Output of a DFT surrogate for real and hypothetical materials (not simulated directly):

With ML-r2SCAN, we obtain for Pt2LaSi (space group Cmcm, no. 63) a predicted band gap of 0.0 eV.
With ML-r2SCAN, we obtain for Y2FeCo (space group I4/mmm) a predicted band gap of 0.0 eV.